Calculated results with some random noise added

Compound & Space group & Case & Theory & Remark & Binding energy (positive if they attract) (between neutral defects) [eV] \\
\hline
o-HfO2 & Pca21 & Mg_Hf-F_O associate & approximate HSE06 & the host may rearrange around Mg_Hf(0) & 4.57 \\